# Values estimated by a neural network for real and hypothetical materials (not first-principles results)

ML-r2SCAN+rVV10 with HSE06 band edges predicts that the Cu(111)/Hf-ended SrHfO3(010) interface has an electron Schottky barrier of 2.58 eV.

ML-HSE predicts that Ni3HgTe2MoSe3 (R3) has a predicted electronic band gap of 0.28 eV.

ML-r2SCAN+rVV10 with HSE06 band edges predicts that P4/nmm PbClF(001) on I4/mmm BaO2(001) has a valence band step from BaO2 to PbClF of -2.35 eV.

ML-r²SCAN predicts that a Mg3Be gate on a-ZrO2 (remark: a learned potential made the glass; this method failed a lab check) has an effective workfunction Φ_eff of 3.55 eV.

ML-r2SCAN and r2SCAN+rVV10 gives Ba4NdIn3Cu4S12 (P2_1/m) an electronic dielectric constant of 6.68.

ML-r²SCAN predicts that Sr10MgZn7Sb2P12 (P3m1) has a shear modulus of 38.5 GPa.

ML-r2SCAN with HSE06 band edges gives interstitial Te in Nb2NiRuSn2 (I-42d) (in the growth that favours it most) (remark: further charges may be stable) a defect formation enthalpy with the Fermi energy at midgap of 3.26 eV.

ML-r²SCAN predicts that sodium tin oxide (Na6Sn2O) (P-3m1) has a bulk modulus K of 23.2 GPa.

ML-r2SCAN, quasi-harmonic to first order predicts that yttrium rhodium boride (YRh6B4) (P-1) has a direction-averaged linear expansion coefficient αL(300 K) computed with the r2SCAN functional of 7.2 ×10⁻⁶ K⁻¹.

ML-r2SCAN+U and HSE06 gives actinium iron oxide (Ac3FeO6) (Cmc2_1) a static dielectric constant of 15.9.

ML-TASK predicts that scandium aluminum telluride (Sc2AlTe) (Cmcm) has a predicted electronic band gap of 0.00 eV.

ML-r2SCAN+rVV10 predicts that barium tungsten sulfide (Ba2WS5) (I4mm) (remark: without LO-TO splitting) has a highest-frequency Γ mode without LO–TO splitting of 496 cm-1.

ML-r2SCANh gives AlSi4C4N (Pmn2_1) an electronic dielectric constant of 5.99.

ML-RPBE predicts that the (0001) surface of Li3V5O8 (R-3m) has an adsorption energy of atomic hydrogen at the GGA-RPBE level of 0.00 eV.

ML-r2SCAN+rVV10 with HSE06 band edges gives the Al(100)/PrBr3(10-11) interface (remark: this method failed a lab check; 4f levels left out) an electron Schottky barrier of 1.12 eV.

ML-DD-RSH-CAM gives a P vacancy defect (Vac_P) in sodium calcium niobium phosphide (Na7Ca9NbP16) (P2_1) (remark: further charges may be stable) a (0/1+) charge transition level above the VBM of 1.27 eV.

ML-r²SCAN gives Cu as a dilute alloying solute in Ir (Fm-3m) a heat of solution with respect to the pure elemental solute of 0.48 eV.

ML-r2SCAN+rVV10 gives H15C6SN2Cl2O (P1) a me* of 7.9 m_0.

ML-r²SCAN predicts that the (001) intermetallic Mg6RhPd surface (I4/mmm) has a surface energy γ of 0.75 J m-2.

ML-r²SCAN predicts that rubidium sodium cobalt hydride (Rb2NaCoH6) (P-3m1) has a me* of 1.00 m_0.

ML-r2SCAN+rVV10 with HSE06 band edges predicts that GaP(100)/HfSiO4(101) has a valence band step from HfSiO4 to GaP of 3.30 eV.

ML-r2SCAN+rVV10 gives the (10-11) facet of cesium potassium bismuth sulfide (Cs10K5Bi12S27) (R3) a work function Φ of 4.36 eV.

ML-r²SCAN gives intermetallic Mg3Pd3Au2 (Pmmm) a predicted electronic band gap of 0.00 eV.

ML-r2SCAN+rVV10 gives OsSiS (P2_1/c) an isotope-pure κph at T = 300 K, averaged over directions (BTE, r2SCAN) of 36 W/m·K.